Surrogate-model predictions

* cubic BN, Se substituting for N paired with a vacant B site: estimated HSE06 binding energy (positive if they attract) (Se_N(+1) + v_B(-2) → Se_N–v_B(-1)) 4.85 eV
* diamond, F interstitial paired with interstitial O: ML-HSE06 binding energy of the 0 complex 1.63 eV
* HfZrO4 (Pc), single Al atom replacing Hf immediately neighbouring the Na_i defect, an ordered alloy: ML-HSE06 energy lowering upon pairing, Al_Hf(0) + Na_i(+1) → Al_Hf–Na_i(+1) 0.6 eV
* bulk 2H-MoS2, nearest-neighbor pair of interstitial Mn and a Cr_i interstitial: ML-HSE06 association energy for Cr_i(0) + Mn_i(0) → Cr_i–Mn_i(0) 0.77 eV
* orthorhombic Si2N2O, Nb on Si's site next to interstitial F: surrogate HSE06 binding energy (positive if they attract) (Nb_Si(0) + F_i(-1) → Nb_Si–F_i(-1)) 0.86 eV
* β-SiC, interstitial H atom and S at a site normally held by C side by side: ML-estimated HSE06 binding energy with the Fermi level at mid-gap 0.19 eV
* wurtzite BeO (P63mc), Mg occupying one Be site with substitutional Mo on the Be site as its nearest neighbour: ML-HSE06 binding energy when E_F lies at mid-gap 0.15 eV
* polar orthorhombic HfO2, B_Hf-Y_Hf pair: ML-predicted HSE06 binding energy (positive if they attract) (B_Hf(+1) + Y_Hf(0) → B_Hf–Y_Hf(+1)) 1.3 eV
* α-Al2O3, Mo_Al-F_i complex: ML-HSE06 defect-pair binding energy for Mo_Al(0) + F_i(-1) → Mo_Al–F_i(-1) 0.46 eV
* monoclinic ZrO2, complex of Al at a Zr site and W on the Zr site: ML-predicted HSE06 energy gain upon Al_Zr(-1) + W_Zr(-1) → Al_Zr–W_Zr(-2) -0.07 eV
* zinc-blende GaAs (F-43m), In on Ga's site next to interstitial F: estimated HSE06 charge-neutral pair binding energy 0.01 eV
* zinc-blende CdTe (F-43m), nearest-neighbor pair of Cl in place of one Te atom and Br substituting for Te: surrogate HSE06 binding energy (positive if they attract) (Fermi level at the valence band's top) -0.1 eV
* diamond-cubic Ge (Fd-3m), B_Ge substitution paired with an extra, interstitial chromium atom: estimated HSE06 binding energy of the pair in charge state 0 0.44 eV
* rutile SnO2 (P42/mnm), Ca_Sn-F_O complex: ML-estimated HSE06 complex binding energy, Ca_Sn(0) + F_O(+1) → Ca_Sn–F_O(+1) 0.94 eV
* α-quartz SiO2, nearest-neighbour pair of the As_O substitutional defect and a vacancy on the Si sublattice: ML-HSE06 binding energy (attraction positive) for As_O(+2) + v_Si(0) → As_O–v_Si(+2) 9.72 eV
* zircon-type HfSiO4, Mg replacing Si next to a vanadium interstitial defect: ML-estimated DFT-HSE06 binding energy (positive if they attract) (Mg_Si(-2) + vanadium_i(0) → Mg_Si–vanadium_i(-2)) 0.52 eV
* fluorite CaF2, vacancy on the Ca sublattice directly beside Ge at a site normally held by Ca: ML-estimated HSE06 reaction energy gain for Ge_Ca(+2) + v_Ca(-2) → Ge_Ca–v_Ca(0) 1.91 eV
* beta-Si3N4, Al-on-Si substitution adjacent to substitutional Al on the Si site: ML-predicted HSE06 binding energy of the -1 complex 0.24 eV
* zircon, ZrSiO4, one Si atom in place of a host O atom and the W-on-Zr substitution side by side: ML-estimated HSE06 binding energy when E_F lies at the valence band's top -2.53 eV
* wurtzite GaN, Cd on Ga's site next to interstitial Ni: ML-estimated HSE06 charge-conserving binding energy for Cd_Ga(-1) + Ni_i(+2) → Cd_Ga–Ni_i(+1) 1.38 eV
* monoclinic Ga2O3, nearest-neighbour configuration of substitutional Zr on the Ga site and an extra Mn atom between lattice sites: ML-HSE06 binding energy (positive if they attract) (between neutral defects) 0.04 eV
* zinc-blende GaP, Zr at a site normally held by Ga next to a single Zr atom replacing Ga: ML-predicted HSE06 fixed-charge binding energy (q = -1) 0.6 eV
* bixbyite In2O3, S_O-Ti_In complex: ML-HSE06 binding energy (attraction positive) for S_O(0) + Ti_In(+1) → S_O–Ti_In(+1) 0.05 eV
* InGaZnO4 (P2/m), Al on Ga's site next to Be on Zn's site, an ordered alloy: estimated HSE06 complex binding energy for total charge 0 -0.01 eV
* cubic ZnTe, single Zn vacancy as a nearest neighbour of Ga substituting for Te: estimated HSE06 binding energy (positive if they attract) (Ga_Te(+1) + v_Zn(0) → Ga_Te–v_Zn(+1)) 1.94 eV
* 2H-AlN, C_N-Zn_Al complex: ML-HSE06 binding energy of the +4 complex 3.58 eV
* B4 ZnO, interstitial Li directly beside a vacant O site: ML-predicted HSE06 binding energy (positive if they attract) (Fermi level at the valence band's top) -0.88 eV
* periclase (MgO), Li_i defect next to the Fe_i defect: ML-estimated HSE06 binding energy associated with Fe_i(0) + Li_i(+1) + e⁻ → Fe_i–Li_i(0) 0.37 eV
* In0.5Ga0.5As, with In and Ga in alternate (001) planes (the real alloy is mostly random), nearest-neighbor pair of C substituting for In and Ag substituting for In: ML-HSE06 reaction energy gain for Ag_In(-2) + C_In(+1) → Ag_In–C_In(-1) 0.68 eV
* C-type Y2O3, Sr on the Y site next to a N_i interstitial: ML-predicted HSE06 binding energy for all-neutral constituents 2.42 eV
* zinc-blende AlAs, Li_Al-K_i pair: ML-estimated HSE06 fixed-charge binding energy for Li_Al(-2) + K_i(+1) → Li_Al–K_i(-1) 1.09 eV
* tetragonal SrTiO3 (I4/mcm), nearest-neighbour configuration of the Sn_Sr substitutional defect and a single Ti vacancy: ML-predicted HSE06 binding energy (positive if they attract) (Sn_Sr(0) + v_Ti(-4) → Sn_Sr–v_Ti(-4)) 0.24 eV